Ca2O3Ru [Immm, orthorhombic]
functional: ML-DFT-r2SCAN
bulk modulus K: 144 GPa

Mo2TlO5 [C2/m, monoclinic]
functional: ML-DFT-r2SCAN
bulk modulus K: 82 GPa